These calculated values have been blurred a little, so none is exact

With approximate hybrid DFT (HSE06), we obtain for the Al_Sn–In_Sn pair in cassiterite (SnO2) (remark: the host may rearrange around Al_Sn–In_Sn(+1)) a binding energy (positive if they attract) (Al_Sn(+1) + In_Sn(0) → Al_Sn–In_Sn(+1)) of 1.34 eV. With approximate hybrid DFT (HSE06), we obtain for the S_N–Zr_Al pair in wurtzite AlN (P6_3mc) a binding energy (positive if they attract) (S_N(+1) + Zr_Al(+1) → S_N–Zr_Al(+2)) of -0.79 eV.